Predictions of a model fitted to DFT for real and hypothetical materials (not simulated directly).

ML-r2SCAN+rVV10 run on monolayer BiOBr on CoSi2(110) finished: unrelaxed W_sep = 0.29 J/m²
ML-RPBE run on PdIn(011) slab [Pnma] finished: work function Φ = 3.99 eV
ML-DFT (r2SCAN) run on body-centered cubic wolfram, dilute solid solution of scandium finished: ΔH_sol (elemental solute reference) = 0.17 eV
ML-DFT (r2SCAN) run on NiBi2/β-Ga2O3 (001) interface finished: areal energy density of the interface = 1.19 J/m²
ML-DFT (r2SCAN) run on Al27AsP26 [F-43m], temperature: 300 finished: average lattice thermal conductivity κ_L at 300 K without isotope scattering (Boltzmann transport equation, r2SCAN) = 61 W m-1 K-1
ML-DFT (r2SCAN) run on anhydrous calcium sulfate [P213] finished: E_f = -2.29 eV/atom
ML-r2SCAN+rVV10 run on CsAgHgSe2 [Cmme] finished: E_f = -0.65 eV/atom
ML-r2SCAN+rVV10 run on a-Hf0.61Ti0.33Lu0.06Ox (remark: a learned potential made the glass) finished: material density = 7.79 g cm⁻³
ML-r2SCAN with HSE06 band edges run on Th2Se5 [Pbcn], O on Se's site, in the growth that favours it most (remark: further charges may be stable) finished: defect formation energy E^f for a mid-gap Fermi level = 1.84 eV
ML-DFT (r2SCAN) run on AuTa3O8 [P21/c] finished: predicted E_gap = 1.82 eV
ML-r2SCAN+rVV10 run on monolayer HfS2 on Rh(100) finished: unrelaxed W_sep = 2.02 J/m²
ML-r2SCAN+rVV10 run on I41md TaP(101) on P42/mnm SnO2(100) (remark: this method failed a lab check) finished: work of separation per unit area = 2.59 J/m²
ML-DFT (r2SCAN) run on Ti6Mn4ZnIr [R-3m] finished: ħω_p = 2.79 eV
ML-r2SCAN+rVV10 run on CsBr2Cl5 [Pbam] finished: E_f = -0.78 eV/atom
ML-DFT (r2SCAN) run on Cu2MgSiSe3S [Cm] finished: average lattice thermal conductivity κ_L at 300 K without isotope scattering (Boltzmann transport equation, r2SCAN) = 4.6 W m-1 K-1
ML-DFT (r2SCAN) run on Li6Nb8Al5In3 [I-4] finished: predicted E_gap = 0.00 eV